AlGe3N5 (No. 12)
functional: ML-r2SCAN
m_e*: 0.3 m_0

Th8SbAs3O4N4 (No. 156)
functional: ML-r2SCAN+rVV10
m_e*: 0.6 m_0

BaSr2BiI2Br (No. 2)
functional: ML-r2SCAN
m_e*: 0.5 m_0

Rb3Ba3V3PdS14 (No. 3)
functional: ML-r2SCAN+rVV10
m_e*: 4 m_0